Estimates, from a fitted model

For each compound: ML-estimated forbidden gap [electron volts]; ML-estimated room-temperature thermal conductivity [W/mK]
Al0.92Sc0.08N = 5.7 13.7
RbZn4Ga5S12 = 3.3 2.11
KGdGeTe4 = 1.1 0.70
TlGaRu = 0.13 2.81
Ga0.1In1.62As0.26S3 = 2.2 1.02
K0.4Ag0.6RhS2 (R-3m) = 1.0 1.77
TlCr3S5 = 1.0 1.58
Li0.4ScAg0.6S2 = 2.1 1.53
Dy3ZnGaS7 = 2.8 1.25
InHg4As2.85Br3.15 = 1.7 0.490
Hf0.6O3SrTi0.4 = 3.6 4.23
Zr0.1Mn2Te0.9Se = 1.8 1.71
Sn2SbS0.7Se1.3I3 = 1.5 0.446
TaZn8Ga2O14 (C2/m) = 3.4 7.3
CuTaS0.2Se3.8 = 0.8 1.51
Rb2Mo0.9Cr2.1Se3O16 = 2.4 1.68
Tc2PbBr10 = 1.6 0.54
Cd0.2Pb0.8I2 (P6_3mc) = 2.5 0.346
Ca3In0.8Bi1.2Te6 = 0.9 0.57
Mn0.03Re0.97O2 = 0.60 13.8
LiCd4P3 = 1.0 3.06
EuCu1.6Ag0.4GeSe4 (Ama2) = 1.8 0.86
Pb0.06Ba2.94GaSe4Cl = 2.8 0.71
Ca4Sb2Te = 1.3 1.20
As2SeO2 (C2/m) = 2.3 2.00
RbTi2BiO6 = 3.3 1.59
SrLa2Hf2.55Zr0.45O10 = 5.2 1.63
chalcopyrite MgSnP2 = 1.9 8.0
Er3LiGeS7 = 2.7 1.15
Mg1.9Mn0.1Sn (Fm-3m) = 0.39 2.76
SrMg6Al3O9F5 = 7.6 4.67
Cu0.65Ga0.62In0.0308Ge0.3542S2 = 2.3 1.89